Machine-learning estimates, not calculations

formula  functional  remark  interfacial work of separation [J/m^2]
B2 YAg(100)/monoclinic Li$_3$TaO$_4$(001)  ML-r2SCAN+rVV10  this method failed a lab check: work of separation  1.36
α-Pt$_2$Si(100)/tetragonal BaO$_2$(001)  ML-r2SCAN+rVV10  this method failed a lab check: work of separation  0.99
MAX-phase Zr$_2$InN(10-10)/tetragonal ZrO$_2$(101)  ML-r2SCAN+rVV10  this method failed a lab check: work of separation  1.03
I4/mmm HfH2(101) on P63mc CdBr2(0001) [4H polytype]  ML-r2SCAN+rVV10  this method failed a lab check: work of separation  0.27
α-BaCu$_2$S$_2$(001)/cubic Mg$_2$Ge(111)  ML-r2SCAN+rVV10  -  1.43
P-6m2 MoC(10-10) on P-4m2 AlInP2(001) [zincblende (100)]  ML-r2SCAN+rVV10  this method failed a lab check: work of separation  1.5
bcc Nb(100)/tetragonal Ba$_2$ZrO$_4$(001)  ML-r2SCAN+rVV10  this method failed a lab check: work of separation  1.27
Fm-3m LaH2(111) on Cmc21 MoP2(111)  ML-r2SCAN+rVV10  -  2.23
Pm-3m CuAu3(110) on P42/mnm SnO2(100)  ML-r2SCAN+rVV10  this method failed a lab check: work of separation  1.31
orthorhombic GeS(001)/cubic Cs$_2$PbCl$_6$(100)  ML-r2SCAN+rVV10  -  0.19
fcc Co(111)/c-BN(110)  ML-r2SCAN+rVV10  this method failed a lab check: work of separation  2.05
fcc Pt(111)/L12 HfIr$_3$(111)  ML-r2SCAN+rVV10  -  5.35
fcc Pt(111)/tetragonal Zr$_2$Si(101)  ML-r2SCAN+rVV10  -  5.25
fcc Al(110)/hexagonal NbN(10-12)  ML-r2SCAN+rVV10  -  3.56
rhombohedral Sb(0001)/trigonal SrMg$_2$As$_2$(0001)  ML-r2SCAN+rVV10  this method failed a lab check: work of separation  0.61
L12 CuAu$_3$(100)/rhombohedral RbHoSe$_2$(10-11)  ML-r2SCAN+rVV10  this method failed a lab check: work of separation  0.98